Machine-learning estimates, not calculations

Formula & Theory & Remark & Ideal work of separation (W$_{sep}$) [J m-2] \\
\hline
hexagonal YSi$_{2}$(10$\bar{1}$1) grown on tetragonal Hf$_{2}$Si(101) & estimated r2SCAN+rVV10 & - & 3.01 \\
P63/mmc Nb2GaC(0001) on Pmmn Cu3Al(021) & estimated r2SCAN+rVV10 & - & 3.98 \\
orthorhombic Mo$_{2}$C(101) grown on hexagonal CdBr$_{2}$(0001) & estimated r2SCAN+rVV10 & this method failed a lab check: work of separation & 0.68 \\
P63/mmc TiSe(10-10) on P6422 TaSi2(0001) & estimated r2SCAN+rVV10 & - & 2.12 \\